Neural-network predictions

Task: estimate the ML model of a dielectric-dependent hybrid + SOC result for a β-AlInxGa1−xO3 (x = 0.5)/β-(AlxGa1−x)2O3 (x = 0.25) heterostructure, strained to β-Al1.25Ga0.75O3 (001) (remark: this method failed a lab check).
Answer: valence band offset of β-AlIn0.5Ga0.5O3 with respect to β-Al0.5Ga1.5O3 0.14 eV

Q: What does an ML model of a dielectric-dependent hybrid + SOC give for a CaHfO3/Ba0.5Ca0.5Hf0.5Ti0.5O3 heterostructure, strained to CaTiO3 (001) (remark: this method failed a lab check)?
A: The valence band offset of CaHfO3 with respect to Ba0.5Ca0.5Hf0.5Ti0.5O3 is -0.12 eV.

Q: What does an ML model of a dielectric-dependent hybrid + SOC give for a LaScO3/NaTaxSb1−xO3 (x = 0.5) heterostructure, strained to KSbO3 (001) (remark: this method failed a lab check)?
A: The valence band offset of LaScO3 with respect to NaTa0.5Sb0.5O3 is 0.48 eV.

Task: estimate the ML model of a dielectric-dependent hybrid + SOC result for a Ba0.5Sr0.5Zr0.25Sn0.75O3/PbTiO3 heterostructure, strained to SrZrO3 (001) (remark: this method failed a lab check).
Answer: valence band offset of Ba0.5Sr0.5Zr0.25Sn0.75O3 with respect to PbTiO3 -1.59 eV

Task: estimate the ML model of a dielectric-dependent hybrid + SOC result for PbTiO3/AgNbO3 on LaAl0.25Sc0.75O3(001) (remark: this method failed a lab check).
Answer: valence band offset of PbTiO3 with respect to AgNbO3 0.26 eV

Task: estimate the ML model of a dielectric-dependent hybrid + SOC result for LaScO3/Ba0.5Ca0.5Sn0.75Ti0.25O3 on SrTiO3(001) (remark: this method failed a lab check).
Answer: valence band offset of LaScO3 with respect to Ba0.5Ca0.5Sn0.75Ti0.25O3 0.66 eV

Task: estimate the ML model of a dielectric-dependent hybrid + SOC result for a β-(AlxGa1−x)2O3 (x = 0.375)/β-(AlxGa1−x)2O3 (x = 0.625) heterostructure, strained to β-Ga2O3 (−201) (remark: this method failed a lab check).
Answer: valence band offset of β-Al0.75Ga1.25O3 with respect to β-Al1.25Ga0.75O3 0.16 eV

Task: estimate the ML model of a dielectric-dependent hybrid + SOC result for a Ba0.5Pb0.5Sn0.75Ti0.25O3/KxAg1−xSbO3 (x = 0.5) heterostructure, strained to SrSnO3 (001) (remark: this method failed a lab check).
Answer: valence band offset of Ba0.5Pb0.5Sn0.75Ti0.25O3 with respect to K0.5Ag0.5SbO3 -0.14 eV

Task: estimate the ML model of a dielectric-dependent hybrid + SOC result for a β-Ga2O3/β-(AlxGa1−x)2O3 (x = 0.75) heterostructure, strained to β-Ga2O3 (−201) (remark: this method failed a lab check).
Answer: valence band offset of β-Ga2O3 with respect to β-Al1.5Ga0.5O3 0.36 eV

Task: estimate the ML model of a dielectric-dependent hybrid + SOC result for a SrSnO3/SrTiO3 heterostructure, strained to SrTiO3 (001) (remark: this method failed a lab check).
Answer: valence band offset of SrSnO3 with respect to SrTiO3 -1.03 eV

Q: What does an ML model of a dielectric-dependent hybrid + SOC give for a β-Ga2O3/β-Al0.25In0.5Ga1.25O3 heterostructure, strained to β-Ga2O3 (−201) (remark: this method failed a lab check)?
A: The valence band offset of β-Ga2O3 with respect to β-Al0.25In0.5Ga1.25O3 is -0.38 eV.

Q: What does an ML model of a dielectric-dependent hybrid + SOC give for a BiAlO3/BaxSr1−xZrO3 (x = 0.5) heterostructure, strained to SrTiO3 (001) (remark: this method failed a lab check)?
A: The valence band offset of BiAlO3 with respect to Ba0.5Sr0.5ZrO3 is 0.97 eV.

Q: What does an ML model of a dielectric-dependent hybrid + SOC give for β-AlIn0.25Ga0.75O3/β-Al1.5Ga0.5O3 on β-Ga2O3(010) (remark: this method failed a lab check)?
A: The valence band offset of β-AlIn0.25Ga0.75O3 with respect to β-Al1.5Ga0.5O3 is 0.05 eV.

Task: estimate the ML model of a dielectric-dependent hybrid + SOC result for an AgTaO3/KxNa1−xSbO3 (x = 0.5) heterostructure, strained to CaTiO3 (001) (remark: this method failed a lab check).
Answer: valence band offset of AgTaO3 with respect to K0.5Na0.5SbO3 1.62 eV

Q: What does an ML model of a dielectric-dependent hybrid + SOC give for a β-AlInxGa1−xO3 (x = 0.5)/β-Al1.25In0.5Ga0.25O3 heterostructure, strained to β-AlIn0.5Ga0.5O3 (010) (remark: this method failed a lab check)?
A: The valence band offset of β-AlIn0.5Ga0.5O3 with respect to β-Al1.25In0.5Ga0.25O3 is 0.08 eV.

Q: What does an ML model of a dielectric-dependent hybrid + SOC give for a β-Ga2O3/β-Al1.25In0.5Ga0.25O3 heterostructure, strained to β-Al0.25In0.25Ga1.5O3 (010) (remark: this method failed a lab check)?
A: The valence band offset of β-Ga2O3 with respect to β-Al1.25In0.5Ga0.25O3 is 0.17 eV.

Task: estimate the ML model of a dielectric-dependent hybrid + SOC result for K0.5Na0.5Ta0.25Nb0.75O3/AgNbO3 on NdGaO3(001) (remark: this method failed a lab check).
Answer: valence band offset of K0.5Na0.5Ta0.25Nb0.75O3 with respect to AgNbO3 -1.06 eV

Task: estimate the ML model of a dielectric-dependent hybrid + SOC result for β-Al1.25In0.25Ga0.5O3/β-BGaO3 on β-Ga2O3(−201) (remark: this method failed a lab check).
Answer: valence band offset of β-Al1.25In0.25Ga0.5O3 with respect to β-BGaO3 -0.05 eV

Task: estimate the ML model of a dielectric-dependent hybrid + SOC result for a β-(AlxGa1−x)2O3 (x = 0.25)/β-(AlxIn1−x)2O3 (x = 0.75) heterostructure, strained to β-Al1.5Ga0.5O3 (010) (remark: this method failed a lab check).
Answer: valence band offset of β-Al0.5Ga1.5O3 with respect to β-Al1.5In0.5O3 0.28 eV

Q: What does an ML model of a dielectric-dependent hybrid + SOC give for a β-Al1.25In0.5Ga0.25O3/β-(AlxIn1−x)2O3 (x = 0.75) heterostructure, strained to β-Ga2O3 (−201) (remark: this method failed a lab check)?
A: The valence band offset of β-Al1.25In0.5Ga0.25O3 with respect to β-Al1.5In0.5O3 is 0.15 eV.

Q: What does an ML model of a dielectric-dependent hybrid + SOC give for a KNbO3/LaGaxSc1−xO3 (x = 0.25) heterostructure, strained to Ba0.5Sr0.5HfO3 (001) (remark: this method failed a lab check)?
A: The valence band offset of KNbO3 with respect to LaGa0.25Sc0.75O3 is 0.37 eV.

Task: estimate the ML model of a dielectric-dependent hybrid + SOC result for a β-(AlxGa1−x)2O3 (x = 0.625)/β-(AlxGa1−x)2O3 (x = 0.25) heterostructure, strained to β-Al0.25Ga1.75O3 (−201) (remark: this method failed a lab check).
Answer: valence band offset of β-Al1.25Ga0.75O3 with respect to β-Al0.5Ga1.5O3 -0.24 eV

Task: estimate the ML model of a dielectric-dependent hybrid + SOC result for a SrxPb1−xHfO3 (x = 0.5)/BiYO3 heterostructure, strained to LaInO3 (001) (remark: this method failed a lab check).
Answer: valence band offset of Sr0.5Pb0.5HfO3 with respect to BiYO3 -0.26 eV

Q: What does an ML model of a dielectric-dependent hybrid + SOC give for YScO3/SrGeO3 on LSAT(001) (remark: this method failed a lab check)?
A: The valence band offset of YScO3 with respect to SrGeO3 is 0.06 eV.

Task: estimate the ML model of a dielectric-dependent hybrid + SOC result for a LaInO3/SrxCa1−xZrO3 (x = 0.5) heterostructure, strained to KTaO3 (001) (remark: this method failed a lab check).
Answer: valence band offset of LaInO3 with respect to Sr0.5Ca0.5ZrO3 0.75 eV

Q: What does an ML model of a dielectric-dependent hybrid + SOC give for Ba0.5Pb0.5Hf0.25Ti0.75O3/BiSc0.75In0.25O3 on CaZrO3(001) (remark: this method failed a lab check)?
A: The valence band offset of Ba0.5Pb0.5Hf0.25Ti0.75O3 with respect to BiSc0.75In0.25O3 is -0.26 eV.

Q: What does an ML model of a dielectric-dependent hybrid + SOC give for a BaxPb1−xSnO3 (x = 0.5)/BaxSr1−xHfO3 (x = 0.5) heterostructure, strained to KTa0.25Nb0.75O3 (001) (remark: this method failed a lab check)?
A: The valence band offset of Ba0.5Pb0.5SnO3 with respect to Ba0.5Sr0.5HfO3 is 0.49 eV.

Task: estimate the ML model of a dielectric-dependent hybrid + SOC result for β-Al1.25In0.5Ga0.25O3/β-Ga2O3 on β-AlIn0.5Ga0.5O3(010) (remark: this method failed a lab check).
Answer: valence band offset of β-Al1.25In0.5Ga0.25O3 with respect to β-Ga2O3 -0.19 eV

Q: What does an ML model of a dielectric-dependent hybrid + SOC give for a β-(AlxGa1−x)2O3 (x = 0.25)/β-Al0.25In0.25Ga1.5O3 heterostructure, strained to β-Al1.25In0.25Ga0.5O3 (001) (remark: this method failed a lab check)?
A: The valence band offset of β-Al0.5Ga1.5O3 with respect to β-Al0.25In0.25Ga1.5O3 is -0.02 eV.

Task: estimate the ML model of a dielectric-dependent hybrid + SOC result for a β-AlxIn1−xGaO3 (x = 0.5)/β-(AlxGa1−x)2O3 (x = 0.375) heterostructure, strained to β-In0.5Ga1.5O3 (010) (remark: this method failed a lab check).
Answer: valence band offset of β-Al0.5In0.5GaO3 with respect to β-Al0.75Ga1.25O3 0.11 eV

Task: estimate the ML model of a dielectric-dependent hybrid + SOC result for a LaxBi1−xInO3 (x = 0.5)/PbHfO3 heterostructure, strained to KTaO3 (001) (remark: this method failed a lab check).
Answer: valence band offset of La0.5Bi0.5InO3 with respect to PbHfO3 0.07 eV

Task: estimate the ML model of a dielectric-dependent hybrid + SOC result for a SrxPb1−xTiO3 (x = 0.5)/BiGaO3 heterostructure, strained to YLuO3 (001) (remark: this method failed a lab check).
Answer: valence band offset of Sr0.5Pb0.5TiO3 with respect to BiGaO3 0.08 eV